At the ML-r²SCAN+rVV10 level, the (0001) surface of Bi2Sn3Se6 [R-3m] shows an ionization potential of 5.49 eV. At the ML-r2SCAN meta-GGA level, KO2Rh [R-3m] shows a predicted band gap Eg of 1.79 eV. At the ML-r2SCAN meta-GGA level, Sr3ZrV7Sb7O40 [P1] shows a predicted band gap Eg of 3.08 eV. At the ML-r²SCAN with HSE06's shift level, non-crystalline 77Nb2O5·11La2O3·12B2O3 (remark: a learned potential made the glass; this method failed a lab check) shows a predicted Tauc band gap of 4.24 eV.